Properties predicted by machine learning (not simulated directly)

Cu₃S₂Tl (I-4) / ML-HSE06 with spin-orbit coupling / estimated bandgap energy 1.02 eV
Al₂MgSb₄Si (I-42m) / ML-DD-r2SCANH with spin-orbit coupling / estimated bandgap energy 1.41 eV
AlCaOSb (Pca2₁) / ML-HSE06 / estimated bandgap energy 1.98 eV
Rb2TlYI6 (Fm-3m) / ML-HSE06 / estimated bandgap energy 3.75 eV
BRh₂ScSi (I4mm) / ML-HSE06 / estimated bandgap energy 0.00 eV
BaO₉TeW₂ (P2₁) / ML-GW (G0W0 from HSE06) / estimated bandgap energy 5.67 eV
K9RbNa2Te6O24 (P-1) / ML-HSE06 / estimated bandgap energy 3.93 eV
BaCa3S16O52 (P21/c) / ML-PBE0 / estimated bandgap energy 8.00 eV
C5H6O4Se3 (C2/c) / ML-HSE06 / estimated bandgap energy 2.75 eV
Ir₆O₂₅Sc₁₀W₃ (P2₁/c) / ML-HSE06 / estimated bandgap energy 1.12 eV
Rb3MoF7 (Cm) / ML-HSE06 / estimated bandgap energy 3.16 eV
KBa7NaAl12Te2O27 (P-1) / ML-HSE06 / estimated bandgap energy 3.04 eV